Within ML-r2SCAN+U, Mg₄TiSi₃F₂₄ [Cmme] (at 300 K) is found to have a median mean free path of heat carriers of 10.5 nm.

Within ML-r2SCAN+rVV10, potassium wolframate [P-42m] (at 300 K) is found to have a median mean free path of heat carriers of 6.0 nm.

Within ML-DFT-r2SCAN, GdInF₆ [Fm-3m] (at 300 K) is found to have a median mean free path of heat carriers of 7.8 nm.

La₂CuHfO₆ [R32] (at 300 K) was studied in ML-DFT-r2SCAN, where its median mean free path of heat carriers equals 7.9 nm.

Within ML-DFT-r2SCAN, BaSr₇Mg₄Ga₈As₂P₁₄ [C2/m] (at 300 K) is found to have a median mean free path of heat carriers of 28.5 nm.

Within ML-r2SCAN+U, Ba3BiSb2O9 [P-1] (at 300 K) is found to have a median mean free path of heat carriers of 2.32 nm.

Hg2PbAu2F14 [P-1] (at 300 K) was studied in ML-DFT-r2SCAN, where its median mean free path of heat carriers equals 5.7 nm.

La6B2C3O18 [Fd-3] (at 300 K) was studied in ML-DFT-r2SCAN, where its median mean free path of heat carriers equals 21.6 nm.

SrTh(PO₄)₂ [C2] (at 300 K) was studied in ML-DFT-r2SCAN, where its median mean free path of heat carriers equals 11.9 nm.

Within ML-r2SCAN+U, BaCrAs₂O₇ [P2₁/c] (at 300 K) is found to have a median mean free path of heat carriers of 18.8 nm.

Within ML-r2SCAN+U, Ge₂ON₂ [P6₃/m] (at 300 K) is found to have a median mean free path of heat carriers of 116 nm.

Ta7Cu4AsO24 [P1] (at 300 K) was studied in ML-DFT-r2SCAN, where its median mean free path of heat carriers equals 31.6 nm.

Within ML-DFT-r2SCAN, Lu₅Y₃O₁₂ [I2₁2₁2₁] (at 300 K) is found to have a median mean free path of heat carriers of 158 nm.

Within ML-DFT-r2SCAN, TlBe₂(BO₃)F₂ [R32] (at 300 K) is found to have a median mean free path of heat carriers of 2.65 nm.

CaScF₅ [Pbca] (at 300 K) was studied in ML-DFT-r2SCAN, where its median mean free path of heat carriers equals 4.6 nm.

potassium hexafluoropalladate(IV) [P2] (at 300 K) was studied in ML-DFT-r2SCAN, where its median mean free path of heat carriers equals 5.3 nm.

Within ML-DFT-r2SCAN, SmBi₂S₄Cl [P4/mmm] (at 300 K) is found to have a median mean free path of heat carriers of 13.1 nm.

Li2CoGeTe4 [Pc] (at 300 K) was studied in ML-DFT-r2SCAN, where its median mean free path of heat carriers equals 74 nm.

Ba₃Ge₄S [P-4c2] (at 300 K) was studied in ML-DFT-r2SCAN, where its median mean free path of heat carriers equals 19.1 nm.

Within ML-DFT-r2SCAN, BaCuCl4 [Cmc21] (at 300 K) is found to have a median mean free path of heat carriers of 11.9 nm.

Mg₂HfO₄ [P2₁2₁2] (at 300 K) was studied in ML-DFT-r2SCAN, where its median mean free path of heat carriers equals 76 nm.

Al₂O₂(O₂) [C2/m] (at 300 K) was studied in ML-DFT-r2SCAN, where its median mean free path of heat carriers equals 57 nm.

Nb₂FeRhBi₂ [I-42d] (at 300 K) was studied in ML-DFT-r2SCAN, where its median mean free path of heat carriers equals 54 nm.

Within ML-DFT-r2SCAN, lanthanum oxycyanamide [P-3m1] (at 300 K) is found to have a median mean free path of heat carriers of 23.8 nm.

Within ML-DFT-r2SCAN, Y₃TaO₇ [C222₁] (at 300 K) is found to have a median mean free path of heat carriers of 18.8 nm.

Sc₂TeSeS [Imm2] (at 300 K) was studied in ML-r2SCAN+rVV10, where its median mean free path of heat carriers equals 32.9 nm.

strontium chlorite [Ccce] (at 300 K) was studied in ML-r2SCAN+rVV10, where its median mean free path of heat carriers equals 14.3 nm.

Within ML-DFT-r2SCAN, Na₃GaFe₃SiSe₇ [P2₁/m] (at 300 K) is found to have a median mean free path of heat carriers of 7.6 nm.

Within ML-r2SCAN+rVV10, PbInBr₃ [P-6c2] (at 300 K) is found to have a median mean free path of heat carriers of 6.2 nm.

Na₃CuTa₄O₁₂ [P-4m2] (at 300 K) was studied in ML-DFT-r2SCAN, where its median mean free path of heat carriers equals 5.1 nm.

TlLaTe₄ [P4/nbm] (at 300 K) was studied in ML-r2SCAN+rVV10, where its median mean free path of heat carriers equals 8.1 nm.

Within ML-DFT-r2SCAN, Mn6Ge5Se12S2 [C2/c] (at 300 K) is found to have a median mean free path of heat carriers of 15.1 nm.